A fitted model's guesses (not simulated directly):

With ML-r2SCAN, we obtain for Zr₂₀Mn₂Cu₉Pd₆ [No. 35] a 550 nm reflectance of 55 %. Calculations on Mg₂SnAl [No. 38] with ML-r2SCAN yield a 550 nm reflectance of 69 %. Calculations on Sr₅Cu₃Si₉PdPt₂ [No. 65] with ML-r2SCAN yield a 550 nm reflectance of 46 %. Calculations on HoMg₂ZrIn₂ [No. 189] with ML-r2SCAN yield a 550 nm reflectance of 50 %. Calculations on Zn₃GaSi₃Ag₃Ru₆ [No. 115] with ML-r2SCAN yield a 550 nm reflectance of 49 %. Calculations on FeMnSn [F-43m] with ML-r2SCAN yield a 550 nm reflectance of 46 %. With ML-r2SCAN, we obtain for SrAg₂In [No. 62] a 550 nm reflectance of 65 %. With ML-r2SCAN, we obtain for YNiZnAl₂ [No. 119] a 550 nm reflectance of 42 %. Calculations on La2Pd4AgGe3 [P-4m2] with ML-r2SCAN yield a 550 nm reflectance of 47 %. Calculations on Mg₃Ag₂SnGe [No. 36] with ML-r2SCAN yield a 550 nm reflectance of 59 %. Calculations on Sn₂Pd₄V₃Ge [No. 115] with ML-r2SCAN yield a 550 nm reflectance of 53 %. With ML-r2SCAN, we obtain for TaV₂Co [No. 123] a 550 nm reflectance of 59 %.